Surrogate-model predictions for known or invented materials (not first-principles results).

We ran ML-DFT-r2SCAN on Cr4La18P2Se2N (space group P21/c, no. 14) and found that its N(EF) is 0.682 per eV per atom.
We ran ML-DFT-r2SCAN on V4Nb (space group I4/m) and found that its N(EF) is 1.37 per eV per atom.
We ran ML-DFT-r2SCAN on Ag4Cu3Zr2 (space group R3, no. 146) and found that its N(EF) is 0.478 per eV per atom.
When AlNiEr (space group Pnma, no. 62) is calculated with ML-DFT-r2SCAN, the N(EF) is 0.462 per eV per atom.
We ran ML-DFT-r2SCAN on MgSi5Ga (space group P4/mmm, no. 123) and found that its N(EF) is 0.257 per eV per atom.
When CZrNi2 (space group R-3m) is calculated with ML-DFT-r2SCAN, the N(EF) is 0.589 per eV per atom.
We ran ML-DFT-r2SCAN on Co9Zn6NbTa2 (space group P1, no. 1) and found that its N(EF) is 0.337 per eV per atom.
When In3GaY3 (space group C2/m, no. 12) is calculated with ML-DFT-r2SCAN, the N(EF) is 0.531 per eV per atom.
When GaSc4SbN (space group Cmcm, no. 63) is calculated with ML-DFT-r2SCAN, the N(EF) is 0.638 per eV per atom.
We ran ML-DFT-r2SCAN on Sn6Nb6Ca (space group P6/mmm, no. 191) and found that its N(EF) is 0.371 per eV per atom.
When Ag2Ta (space group Cmcm, no. 63) is calculated with ML-DFT-r2SCAN, the N(EF) is 0.381 per eV per atom.
We ran ML-DFT-r2SCAN on Y8LaNaTe8S (space group Cmcm, no. 63) and found that its N(EF) is 0.407 per eV per atom.
When Zn11Y3 (space group Immm, no. 71) is calculated with ML-DFT-r2SCAN, the N(EF) is 0.417 per eV per atom.
We ran ML-DFT-r2SCAN on Ta5Ge (space group C2/m, no. 12) and found that its N(EF) is 0.690 per eV per atom.
We ran ML-DFT-r2SCAN on La6CBi2 (space group Ama2, no. 40) and found that its N(EF) is 0.683 per eV per atom.
We ran ML-DFT-r2SCAN on CoNiLaSi2 (space group P1, no. 1) and found that its N(EF) is 0.483 per eV per atom.